compound  symmetry  system  theory  remark  result
hcp Os(0001) deposited on trigonal Ge$_{2}$Sb$_{2}$Te$_{5}$(0001)  -  -  ML-r2SCAN+rVV10  this method failed a lab check  work of separation 1.7 J/m²
AgAsP2Se6  P1  Ag migration by the interstitial mechanism, charge: 1, path: the easiest  ML-r2SCAN+rVV10 on a learned potential's paths  -  migration barrier 0.4 eV